Every entry in this file is a machine-learned estimate of what the listed functional would return, not a calculated or measured result. Some random noise has been added.

In ML-predicted r2SCAN, the segregation energy per dopant atom associated with interstitial Zn at the boundary between SiGe(110) and a film of Pt3Si (remark: an idealized interface) is -3.58 eV.
Estimated best-site segregation energy (interface minus semiconductor interior) for interstitial F at the interface of amorphous Al2Hf2O7 on Si(001) (remark: an idealized interface; a learned potential made the glass) (ML-predicted r2SCAN): -1.4 eV.
For reference, the ML-predicted r2SCAN segregation energy (dopant energy at the best interface site minus that inside the semiconductor) for an interstitial Co atom at the junction of amorphous AlO1.29N0.14 and Si(001) (remark: an idealized interface; a learned potential made the glass) is -0.2 eV.
Turning to the K/Si(001) interface with interstitial Ru (remark: an idealized interface), the ML-predicted r2SCAN minimum segregation energy (interface minus semiconductor interior, at the most favourable site) amounts to -0.9 eV.
Turning to a substitutional Mg atom in the interfacial region of Nb6C5/Si(111) (remark: an idealized interface), the ML-predicted r2SCAN dopant segregation energy (best interface site relative to the semiconductor interior, negative if the interface is preferred) amounts to -3.5 eV.
Within the ML-predicted r2SCAN approximation, the segregation energy for the Ti_i defect at the buried interface of TaNi2-covered Ge(111) (remark: an idealized interface) takes the value -3.0 eV.
The ML-predicted r2SCAN number for the segregation energy (best interface site versus semiconductor bulk, negative values favour pile-up) of interstitial Cr at the boundary between SiGe(110) and a film of CoSi2 (fluorite type) (remark: an idealized interface) is about -3.23 eV.
Note on Zn substituting for Si sitting between the PdTe2 film and the SiGe(110) surface (remark: an idealized interface): segregation energy per dopant atom with ML-predicted r2SCAN is -1.2 eV.
